formula, theory, remark, result
"interface of GaAs with In0.5Al0.25Ga0.25As0.3125P0.6875, pseudomorphic on InP(001)", ML-HSE06+SOC, this method failed a lab check, valence band lineup (GaAs measured from In0.5Al0.25Ga0.25As0.3125P0.6875) 0.47 eV
Si0.0625Ge0.9375/Si0.1875Ge0.8125 on Si(110), ML-HSE06+SOC, this method failed a lab check, valence band lineup (Si0.0625Ge0.9375 measured from Si0.1875Ge0.8125) 0.15 eV
"interface of MgS0.9375Se0.0625 with In0.5Al0.25Ga0.25As, pseudomorphic on InP(001)", ML-HSE06+SOC, this method failed a lab check, valence band lineup (MgS0.9375Se0.0625 measured from In0.5Al0.25Ga0.25As) -2.04 eV
"interface of In0.1875Al0.8125As0.1875Sb0.8125 with Zn0.5Cd0.5Se0.25Te0.75, pseudomorphic on InP0.9375Sb0.0625(110)", ML-HSE06+SOC, this method failed a lab check, valence band lineup (In0.1875Al0.8125As0.1875Sb0.8125 measured from Zn0.5Cd0.5Se0.25Te0.75) 0.53 eV
"interface of Si0.875Sn0.125 with Si0.25Ge0.75, pseudomorphic on InP(001)", ML-HSE06+SOC, this method failed a lab check, valence band lineup (Si0.875Sn0.125 measured from Si0.25Ge0.75) -0.27 eV
ZnSe0.75Te0.25/GaAs0.6875Sb0.3125 on GaAs(001), ML-HSE06+SOC, this method failed a lab check, valence band lineup (ZnSe0.75Te0.25 measured from GaAs0.6875Sb0.3125) -0.92 eV
"interface of GaSb with Hg0.0625Zn0.9375Te, pseudomorphic on ZnTe(001)", ML-HSE06+SOC, this method failed a lab check, valence band lineup (GaSb measured from Hg0.0625Zn0.9375Te) 0.67 eV
"interface of AlAs0.625P0.375 with GaAs0.8125P0.1875, pseudomorphic on In0.8125Al0.1875As(001)", ML-HSE06+SOC, this method failed a lab check, valence band lineup (AlAs0.625P0.375 measured from GaAs0.8125P0.1875) -0.57 eV
"interface of GaSb with Al0.875Ga0.125As, pseudomorphic on Al0.125Ga0.875As(110)", ML-HSE06+SOC, this method failed a lab check, valence band lineup (GaSb measured from Al0.875Ga0.125As) 1.70 eV
"interface of Al0.25Ga0.75As0.875P0.125 with In0.0625Al0.4375Ga0.5As0.3125P0.6875, pseudomorphic on AlAs0.9375P0.0625(001)", ML-HSE06+SOC, this method failed a lab check, valence band lineup (Al0.25Ga0.75As0.875P0.125 measured from In0.0625Al0.4375Ga0.5As0.3125P0.6875) 0.29 eV
Si0.3125Ge0.65625Sn0.03125/Si0.84375Ge0.15625 on Ge(110), ML-HSE06+SOC, this method failed a lab check, valence band lineup (Si0.3125Ge0.65625Sn0.03125 measured from Si0.84375Ge0.15625) 0.30 eV
"interface of InAs0.375P0.625 with Cd0.8125Mg0.1875S, pseudomorphic on Hg0.125Cd0.875S(001)", ML-HSE06+SOC, this method failed a lab check, valence band lineup (InAs0.375P0.625 measured from Cd0.8125Mg0.1875S) 1.33 eV
"interface of Al0.125Ga0.875As with Zn0.4375Mg0.5625S, pseudomorphic on GaAs(001)", ML-HSE06+SOC, this method failed a lab check, valence band lineup (Al0.125Ga0.875As measured from Zn0.4375Mg0.5625S) 2.02 eV
"interface of Zn0.3125Cd0.6875Se with Hg0.625Cd0.1875Mg0.1875S0.875Se0.125, pseudomorphic on InAs(001)", ML-HSE06+SOC, this method failed a lab check, valence band lineup (Zn0.3125Cd0.6875Se measured from Hg0.625Cd0.1875Mg0.1875S0.875Se0.125) 0.07 eV
AlAs/GaAs0.9375Sb0.0625 on InP(110), ML-HSE06+SOC, this method failed a lab check, valence band lineup (AlAs measured from GaAs0.9375Sb0.0625) -0.62 eV
"interface of ZnTe with Al0.9375Ga0.0625As, pseudomorphic on In0.9375Al0.0625As(001)", ML-HSE06+SOC, this method failed a lab check, valence band lineup (ZnTe measured from Al0.9375Ga0.0625As) 0.12 eV